Surrogate-model predictions for known or invented materials (not calculations):

Pb₂BiVO₆ (space group Cmc2₁)
functional: ML-r2SCAN
electronic permittivity: 5.04

Be₂SiO₄ (space group Pmn2₁)
functional: ML-r2SCAN
electronic permittivity by r2SCAN: 2.82

Ba₄Ni₃O₉ (space group P321)
functional: ML-r2SCAN
electronic permittivity by r2SCAN: 5.58

CsNb₂PSe₁₀ (space group Pc)
functional: ML-HSEsol
electronic permittivity: 6.19

Cs₁₀Rb₂TiPb₅Sn₃Bi₄ (space group P1)
functional: ML-r2SCAN
electronic permittivity by r2SCAN: 7.56

Mg₁₅GeSe₈S₈ (space group Fmm2)
functional: ML-r2SCAN
electronic permittivity by r2SCAN: 4.57

Ag2SnSe3 (space group P21/c)
functional: ML-r2SCAN
electronic permittivity by r2SCAN: 9.7

VIn₂F₆ (space group P1̄)
functional: ML-r2SCAN+U and HSE06
electronic permittivity: 3.52

NH₄Fe(HPO₃)₂ (space group P6₃mc)
functional: ML-HSE06
electronic permittivity: 2.89

BaAc₂O₄ (space group Pnna)
functional: ML-r2SCAN and HSE06
electronic permittivity: 3.79

Bi3Mn2SbS8 (space group Cm)
functional: ML-HSE06
electronic permittivity: 9.9

Sr₂CaBe₃O₆ (space group P4₂/m)
functional: ML-r2SCAN
electronic permittivity: 3.23

Ba₂Cd₂SiSnO₈ (space group Pnn2)
functional: ML-r2SCAN
electronic permittivity by r2SCAN: 3.61

Zn₃Ta₆Si₄O₂₆ (space group P6̄2m)
functional: ML-HSE06
electronic permittivity: 3.72

Sr2Cr2Si2Ag4S11 (space group P-1)
functional: ML-r2SCAN
electronic permittivity by r2SCAN: 6.70

spinel MnCr₂O₄
functional: ML-HSE06
electronic permittivity: 4.41

BaMgLaBiO₆ (space group P1̄)
functional: ML-r2SCAN
electronic permittivity: 4.52

NH₄LiBeF₄ (space group Pna2₁)
functional: ML-r2SCAN
electronic permittivity: 1.93

Cs2SmF5 (space group Pnma)
functional: ML-r2SCAN
electronic permittivity by r2SCAN: 2.31

Cs₄SeF₂ (space group Cmmm)
functional: ML-r2SCAN
electronic permittivity by r2SCAN: 3.04

Na₂MoO₃(SO₃) (space group P2₁3)
functional: ML-HSE06
electronic permittivity: 2.77

KYGeSe₃ (space group P2₁/m)
functional: ML-r2SCAN
electronic permittivity by r2SCAN: 6.56

Sm₂FeSbO₇ (space group Imma)
functional: ML-HSE06
electronic permittivity: 4.31

Na2ZnTiTe4 (space group I-42m)
functional: ML-HSE06+D3
electronic permittivity: 7.57